# Machine-learning estimates for real and hypothetical materials (not calculations)

| Crystal | Symmetry | Functional | Result |
|---|---|---|---|
| NdFe2Ni9 | R-3m, rhombohedral | ML-r2SCAN | direction-averaged coefficient of linear thermal expansion (CLTE) at 300 K 11 ×10⁻⁶ K⁻¹ |
| FeSi4 | Pnnm, orthorhombic | ML-r2SCAN | direction-averaged coefficient of linear thermal expansion (CLTE) at 300 K 7 ×10⁻⁶ K⁻¹ |
| Ba3SrGaCu8AgTe10 | I-42d, tetragonal | ML-r²SCAN+rVV10, quasi-harmonic to first order | r²SCAN orientation-averaged coefficient of linear thermal expansion at 300 K 17 ×10⁻⁶ K⁻¹ |
| ScV2Al2 | R-3m | ML-r²SCAN, quasi-harmonic to first order | r²SCAN orientation-averaged coefficient of linear thermal expansion at 300 K 10 ×10⁻⁶ K⁻¹ |
| Ba2SiGeO6 | C2/m, monoclinic | ML-r²SCAN, quasi-harmonic to first order | r²SCAN orientation-averaged coefficient of linear thermal expansion at 300 K 12 ×10⁻⁶ K⁻¹ |
| C9H6CrO3 | P21/m, monoclinic | ML-r2SCAN | direction-averaged coefficient of linear thermal expansion (CLTE) at 300 K 21 ×10⁻⁶ K⁻¹ |
| Rb2Mn3Se4 | Ibam, orthorhombic | ML-r²SCAN+rVV10 | direction-averaged coefficient of linear thermal expansion (CLTE) at 300 K 17 ×10⁻⁶ K⁻¹ |
| CaInGaPt3O10 | Pnma, orthorhombic | ML-r²SCAN, quasi-harmonic to first order | r²SCAN orientation-averaged coefficient of linear thermal expansion at 300 K 6 ×10⁻⁶ K⁻¹ |
| CdAl2S4 | Cmcm | ML-r²SCAN, quasi-harmonic to first order | r²SCAN orientation-averaged coefficient of linear thermal expansion at 300 K 8 ×10⁻⁶ K⁻¹ |
| RbZr2OTeSe | P4/mmm, tetragonal | ML-r²SCAN, quasi-harmonic to first order | r²SCAN orientation-averaged coefficient of linear thermal expansion at 300 K 15 ×10⁻⁶ K⁻¹ |
| PrAlO3 | Ia-3d | ML-r2SCAN | direction-averaged coefficient of linear thermal expansion (CLTE) at 300 K 8 ×10⁻⁶ K⁻¹ |
| NaZnPO4 | P21/c, monoclinic | ML-r²SCAN+U | direction-averaged coefficient of linear thermal expansion (CLTE) at 300 K 10 ×10⁻⁶ K⁻¹ |
| Zn2GeO4 | I41/amd, tetragonal | ML-r2SCAN | direction-averaged coefficient of linear thermal expansion (CLTE) at 300 K 8 ×10⁻⁶ K⁻¹ |
| C3Sb5As | R-3m | ML-r2SCAN | direction-averaged coefficient of linear thermal expansion (CLTE) at 300 K 10 ×10⁻⁶ K⁻¹ |
| Ca3PtAl3 | C2/m, monoclinic | ML-r²SCAN, quasi-harmonic to first order | r²SCAN orientation-averaged coefficient of linear thermal expansion at 300 K 15 ×10⁻⁶ K⁻¹ |
| Sc2Al4Se9 | Cc, monoclinic | ML-r2SCAN | direction-averaged coefficient of linear thermal expansion (CLTE) at 300 K 8 ×10⁻⁶ K⁻¹ |